Surrogate-model predictions

surrogate HSE06 predicts that W_Hf-As_Hf in Hf1 O4 Zr1 (Pc) (chemically ordered alloy) (remark: shallow levels aren't counted) has a (4−/5−) level relative to the valence band maximum of 5.26 eV. ML-predicted HSE06 gives Ga on Al's site next to interstitial Cl in wurtzite AlN (P63mc) a pairing energy (energy released on pairing) for Fermi energy at mid-gap of 0.12 eV. estimated HSE06 predicts that P on C's site next to S on Si's site in 4H-SiC (P63mc) has a pairing energy (energy released on pairing) for P_C⁺ + S_Si⁰ + e⁻ → (P_C–S_Si)⁰ of 1.12 eV. ML-HSE06 gives S_O-C_O in A-type La2O3 a pairing energy (energy released on pairing) for Fermi energy at the conduction band edge of 0.2 eV.